the hexagonal MoSe2(0001)/cubic MnS(100) interface was studied in ML-r2SCAN+rVV10 with HSE06 band edges, where its valence band offset of the film with respect to the substrate equals -0.12 eV.
Within ML-DFT (r2SCAN), amorphous Si72Sc15Mg8Al5 oxynitride with 23% N (remark: a learned potential made the glass) is found to have a predicted band gap including tail states of 3.36 eV.